These calculated values have been blurred a little, so none is exact.

System: F on O's site in Si2N2O (Cmc21); functional: approximate HSE; metastable transition level below conduction band (0/-1): 3.29 eV.
Based on approximate r²SCAN, the segregation energy (from the interior of AlN) for Mg incorporated on Al or Ga sites at the AlN/GaN(0001) heterojunction interface (at a coverage of 2.85 × 10¹⁴ atoms cm⁻²) is estimated at -0.21 eV.
Here the solute-vacancy binding energy (positive if they attract) for Au migration by the vacancy mechanism in W (Im-3m, bcc, on W's site, paired with a vacancy of W) is given by approximate r²SCAN as about 0.9 eV.
Going by approximate r²SCAN, the metastable transition level above valence band (-1/-2) for a silicon-for-yttrium substitution adjacent to a silicon-for-yttrium substitution (SiY–SiY) in bixbyite yttrium oxide (remark: the host may rearrange around Si_Y–Si_Y(-2)) should be about 3.87 eV.
